- Cu2Sr2OSe2Cl2 (space group No. 84): ML-r²SCAN conduction-band effective mass 1.48 mₑ
- AuHgF6 (space group No. 14): ML-r²SCAN conduction-band effective mass 3.7 mₑ
- cuspidine-type Ga2Nd4O9: ML-r²SCAN conduction-band effective mass 0.49 mₑ
- InNaAg2Cl6 (space group No. 225): ML-r2SCAN+rVV10 conduction-band effective mass 0.38 mₑ
- Ta2Sr4O9 (space group No. 176): ML-r²SCAN conduction-band effective mass 1.23 mₑ
- C7H7PO (space group P21/c): ML-r2SCAN+rVV10 conduction-band effective mass 4.2 mₑ
- TlCa5Co2Se8O24 (space group No. 5): ML-r2SCAN+U conduction-band effective mass 3.1 mₑ
- GeRu2O6 (space group No. 12): ML-r²SCAN conduction-band effective mass 2.25 mₑ
- LaRbCs2Br6 (space group No. 14): ML-r2SCAN+rVV10 conduction-band effective mass 31 mₑ
- Hg2Cs3Br2F5 (space group No. 2): ML-r2SCAN+rVV10 conduction-band effective mass 0.60 mₑ
- AgIn(SeO4)2 (space group P-3): ML-r²SCAN conduction-band effective mass 0.44 mₑ
- Ga4GeTe7 (space group No. 31): ML-r2SCAN+rVV10 conduction-band effective mass 0.49 mₑ
- ordered Sr0.8Ca1.2CrO5 (space group No. 2): ML-r²SCAN conduction-band effective mass 19.9 mₑ
- Zn2CaS2 (space group No. 141): ML-r²SCAN conduction-band effective mass 0.43 mₑ
- La2NiH4Pt15Se17 (space group No. 166): ML-r2SCAN, without spin-orbit coupling, over all directions conduction-band effective mass 0.66 mₑ
- ScGdO3 (space group No. 73): ML-r²SCAN conduction-band effective mass 1.12 mₑ
- Nb2SnO7 (space group No. 14): ML-r2SCAN+rVV10 conduction-band effective mass 1.23 mₑ
- CoY3O7 (space group No. 40): ML-r2SCAN+U conduction-band effective mass 4.7 mₑ
- VAg2Cs4AsTe8 (space group No. 2): ML-r2SCAN+rVV10 conduction-band effective mass 2.36 mₑ
- Ba2SnO2Se2 (space group I4/mmm): ML-r2SCAN+rVV10, without spin-orbit coupling, over all directions conduction-band effective mass 0.205 mₑ
- AlMnNaO3 (space group No. 47): ML-r²SCAN conduction-band effective mass 0.44 mₑ
- Co5V6Ti4P12O53 (space group No. 2): ML-r2SCAN+U conduction-band effective mass 29 mₑ
- SrAl3TcB3Pd6O18 (space group No. 14): ML-r2SCAN+U conduction-band effective mass 5.9 mₑ
- Cs6Mg2VBr12Cl6 (space group Fmmm): ML-r2SCAN+U+rVV10 conduction-band effective mass 7.3 mₑ